- Pnma K2SO4(001) on Pm-3m BaSnO3(100): ML-r²SCAN+rVV10 with HSE06 band edges VBO (K$_{2}$SO$_{4}$ relative to BaSnO$_{3}$) -1.21 eV